Task: estimate the ML-r2SCAN meta-GGA result for La2TiIr2In3 (Amm2).
Answer: reflectance (550 nm) 53.5 %

Task: estimate the ML-r2SCAN meta-GGA result for Ni6IrCu (P4/mmm, tetragonal).
Answer: reflectance (550 nm) 69.2 %

Task: estimate the ML-r2SCAN meta-GGA result for AlRu4Pt4Au7 (Fm-3m, cubic).
Answer: reflectance (550 nm) 66.5 %

Q: What does ML-r2SCAN meta-GGA give for Ca4NiMn2Pd (P-3m1, trigonal)?
A: The reflectance (550 nm) is 52.3 %.

Q: What does ML-r2SCAN meta-GGA give for BCuGa2 (Cmcm, orthorhombic)?
A: The reflectance (550 nm) is 62.4 %.

Q: What does ML-r2SCAN meta-GGA give for BaCu2P4 (Fddd, orthorhombic)?
A: The reflectance (550 nm) is 41.0 %.

Q: What does ML-r2SCAN meta-GGA give for NiPtZnSi (Cm, monoclinic)?
A: The reflectance (550 nm) is 50.0 %.

Q: What does ML-r2SCAN meta-GGA give for Ti2CrCoIr2Ga2 (P-4m2, tetragonal)?
A: The reflectance (550 nm) is 50.7 %.

Q: What does ML-r2SCAN meta-GGA give for Pd6CuGa2 (P42/mnm)?
A: The reflectance (550 nm) is 58.6 %.

Task: estimate the ML-r2SCAN meta-GGA result for Sr2Ni2Al (Immm).
Answer: reflectance (550 nm) 54.1 %

Task: estimate the ML-r2SCAN meta-GGA result for Ca3Sc5Si2C2 (R-3, rhombohedral).
Answer: reflectance (550 nm) 40.8 %

Q: What does ML-r2SCAN meta-GGA give for YCoPb (Pnma)?
A: The reflectance (550 nm) is 47.1 %.

Task: estimate the ML-r2SCAN meta-GGA result for Zr4PdPt3 (P4/mmm, tetragonal).
Answer: reflectance (550 nm) 57.0 %

Task: estimate the ML-r2SCAN meta-GGA result for PrNb6Se8 (R-3, rhombohedral).
Answer: reflectance (550 nm) 43.7 %

Task: estimate the ML-r2SCAN meta-GGA result for Y4MgRh2Ni (P4/mmm, tetragonal).
Answer: reflectance (550 nm) 39.4 %

Q: What does ML-r2SCAN meta-GGA give for GePdGa (Ima2, orthorhombic)?
A: The reflectance (550 nm) is 61.8 %.